1. rhombohedral Rh₂Sn₃Co₂ZnO₁₃ (space group R3̄): ML-PBEsol+U strongest infrared line's intensity 3854 km/mol
2. orthorhombic Cu₃SrO₄ (space group Cmmm): ML-PBEsol+U strongest infrared line's intensity 1522 km/mol
3. orthorhombic germanium ditelluride (space group Fdd2): ML-r²SCAN+rVV10 and r²SCAN strongest infrared line's intensity 114 km/mol
4. Sm3MnAlS7 (space group P63): ML-r²SCAN and HSE06 strongest infrared line's intensity 1090 km/mol
5. tetragonal Co₂MgGeN₄ (space group I4̄2m): ML-r2SCAN strongest infrared line's intensity 3231 km/mol
6. orthorhombic Sr₄TeS₃ (space group Cmmm): ML-r²SCAN+rVV10 and r²SCAN strongest infrared line's intensity 618 km/mol
7. orthorhombic V₂FeAg₂CsO₈ (space group Pbcn): ML-r²SCAN+U and HSE06 strongest infrared line's intensity 3466 km/mol
8. triclinic AuTb₃S₆ (space group P1̄): ML-PBEsol+U strongest infrared line's intensity 755 km/mol
9. orthorhombic ErAsS₃ (space group Pna2₁): ML-r2SCAN strongest infrared line's intensity 437 km/mol
10. InGa3P4 (space group P-43m): ML-r²SCAN+rVV10 and r²SCAN strongest infrared line's intensity 2053 km/mol
11. Ga7InO12 (space group P-1): ML-r2SCAN strongest infrared line's intensity 1870 km/mol
12. orthorhombic PbInNa₃S₄ (space group Pbcn): ML-r²SCAN+rVV10 and r²SCAN strongest infrared line's intensity 451 km/mol
13. orthorhombic V₂Ca₂RaO₈ (space group P222₁): ML-r2SCAN strongest infrared line's intensity 1702 km/mol
14. GeEr2S4 (space group Pnma): ML-r2SCAN strongest infrared line's intensity 738 km/mol
15. Y4Zn3SeO8 (space group Fdd2): ML-r2SCAN strongest infrared line's intensity 1791 km/mol
16. LiInGeSe4 (space group I-4): ML-r²SCAN+rVV10 and r²SCAN strongest infrared line's intensity 455 km/mol
17. monoclinic BaSiTe₃As₂ (space group P2₁/c): ML-r²SCAN+rVV10 and r²SCAN strongest infrared line's intensity 239 km/mol
18. triclinic Zr₇CeSr₈O₂₄ (space group P1̄): ML-r2SCAN strongest infrared line's intensity 5217 km/mol
19. hexagonal Fe₂Rb₃Br₉ (space group P6₃/mmc): ML-r²SCAN+U+rVV10 and HSE06 strongest infrared line's intensity 525 km/mol
20. monoclinic CaGeMo₂F₁₂ (space group P2₁): ML-r²SCAN+U and HSE06 strongest infrared line's intensity 764 km/mol
21. tetragonal HfPbO₄ (space group I4₁/a): ML-r2SCAN strongest infrared line's intensity 1846 km/mol
22. tetragonal GaCo₂Ta₂Sb (space group I4̄2d): ML-r2SCAN strongest infrared line's intensity 1420 km/mol
23. Mg2OSe (space group Pmmn): ML-r2SCAN strongest infrared line's intensity 675 km/mol
24. Ba2NaTaMnAlO8 (space group P-1): ML-r²SCAN+U and HSE06 strongest infrared line's intensity 2084 km/mol
25. tetragonal Cu₂LaLiO₄ (space group I4/mmm): ML-r²SCAN+U and HSE06 strongest infrared line's intensity 1855 km/mol
26. orthorhombic HfGdO₂N (space group Pnma): ML-r2SCAN strongest infrared line's intensity 1498 km/mol
27. trigonal NiCaPbF₆ (space group P3̄1c): ML-r²SCAN+U and HSE06 strongest infrared line's intensity 855 km/mol
28. BaAg2I4 (space group I41/a): ML-r2SCAN strongest infrared line's intensity 137 km/mol
29. tetragonal calcium tetrafluoroborate (space group I4₁/acd): ML-r²SCAN and HSE06 strongest infrared line's intensity 1785 km/mol
30. monoclinic BiCsSiO₄ (space group P2₁/m): ML-r2SCAN strongest infrared line's intensity 1235 km/mol
31. orthorhombic SnTi₂MgO₆ (space group Amm2): ML-r2SCAN strongest infrared line's intensity 2768 km/mol
32. monoclinic K₄SbAsF₁₄ (space group P2₁): ML-r2SCAN strongest infrared line's intensity 412 km/mol